Estimates for ideal, clean interfaces

formula & functional & remark & work of separation per unit area [J/m2] \\
\hline
AgAlTe$_{2}$(101)/Na$_{3}$OCl(110) & estimated r²SCAN+rVV10 & - & 0.55 \\
LaCuOSe(100)/MgRh$_{2}$O$_{4}$(110) & estimated r²SCAN+rVV10 & - & 2.27 \\
CuAu$_{3}$(100)/ZrTe$_{3}$(001) & estimated r²SCAN+rVV10 & - & 1.15 \\
P63/mmc C(0001) on F-43m InP(111)B & estimated r²SCAN+rVV10 & this method failed a lab check: work of separation & 0.3 \\